In place of calculations or measurements, all entries below give a machine-learned model's estimate of what the named method would yield. Some random noise has been added.

The ML-r2SCAN+rVV10 data give the relaxed separation work (lower of the values for leaving the impurity on the film or on the substrate) for a film of Sr(001) on Ti-ended Mn5Si3-type Ti5Si3(0001) with 11.2 O atoms per square nanometre at the interface (remark: this method has passed no lab check, and failed one on pairs that react) as about 3.1 J/m².
In ML-r2SCAN, the impurity-modified work of separation associated with an overlayer of W(110) on X1 oxyorthosilicate-type La2SiO5(-101) with P at a dose of 3.5e14 cm^-2 at the buried interface (remark: not checked against measurements) is 0.5 J/m2.
The ML-r2SCAN+rVV10 interfacial work of separation (both surfaces relaxed, impurity retained by the one that binds it more strongly) for an interface holding F at 0.57 monolayer coverage between Cu(111) and Sc-ended aluminium diboride-type ScB2(0001) (remark: this method has passed no lab check, and failed one on pairs that react) is 0.5 J/m2.
As for the NiAl(110)/Sc-ended ScB2(11-21) (aluminium diboride structure) interface with 1.3e15 S atoms per square centimetre (remark: not checked against measurements), the interfacial work of separation (both surfaces relaxed, impurity retained by the one that binds it more strongly) with ML-r2SCAN comes out at 2.22 J/m².
